Here we consider In12 P12 Ru1 S5 Zn3, which has an ML-estimated thermal conductivity of 0.417 W/(m K).

Here we consider Co1 S2 Tl2, which has an ML-estimated thermal conductivity of 0.53 W/(m K).

Here we consider ZnSnP₁.₈As₀.₂, which has an ML-estimated thermal conductivity of 2.32 W/(m K).